AuSn/BP (110) metal-semiconductor junction by ML-r²SCAN → interface energy 1.6 J/m²